Machine-learning estimates, not calculations

According to ML-HSE06, Hf on the Zr sublattice adjacent to Cl at a site normally held by O in monoclinic ZrO2 has a binding energy of the -1 complex of 0.16 eV.
At the surrogate HSE06 level, the Ge-on-In substitution as a nearest neighbour of interstitial Mn in bixbyite In2O3 shows a binding energy for Ge_In(+1) + Mn_i(0) → Ge_In–Mn_i(+1) of 0.29 eV.
According to ML-estimated HSE06, Cl on Ge's site next to Te on Ge's site in diamond-cubic Ge has a binding energy (positive if they attract) (Fermi level at the valence band's top) of 0.19 eV.
According to ML-HSE06, C occupying one Si site immediately neighbouring the Sr_Si substitutional defect in low quartz (SiO2) has a binding energy for E_F pinned at the valence band's top of 1.18 eV.
According to ML-estimated HSE06, a nearest-neighbor pair of zirconium at a gallium site and beryllium in place of one gallium atom in zinc-blende GaAs has a binding energy (positive if they attract) (between neutral defects) of 1.66 eV.
At the ML-predicted HSE06 level, a germanium atom occupying an indium site next to yttrium on the gallium site in crystalline InGaZnO4, with Ga and Zn ordered in rows shows a E_B (neutral) of 0.18 eV.
According to ML-predicted HSE06, a vacancy of O next to interstitial Be in monoclinic Ga2O3 has a binding energy associated with v_O(0) + Be_i(+2) → v_O–Be_i(+2) of 0.31 eV.
At the ML-estimated HSE06 level, a complex of Cu at a Hf site and a N interstitial in monoclinic HfO2 shows a complex binding energy for total charge +3 of 2.04 eV.
At the estimated HSE06 level, Mg on Al's site next to Sn on La's site in rhombohedral perovskite LaAlO3 shows a pair binding energy (Mg_Al(-1) + Sn_La(+1) → Mg_Al–Sn_La(0)) of 0.43 eV.
At the ML-HSE06 level, a nearest-neighbor pair of interstitial Mn and substitutional N on the O sublattice in wurtzite ZnO (P63mc) shows a binding energy for N_O(0) + Mn_i(+2) → N_O–Mn_i(+2) of 1.77 eV.
At the ML-estimated HSE06 level, the nearest-neighbour configuration of Ga substituting for Al and Nb at a site normally held by Al in α-Al2O3 shows a binding energy (positive if they attract) (Fermi level at mid-gap) of 0.05 eV.
At the estimated HSE06 level, Br on O's site next to N on O's site in anatase TiO2 (I41/amd) shows a binding energy (positive if they attract) (Fermi level at mid-gap) of -0.28 eV.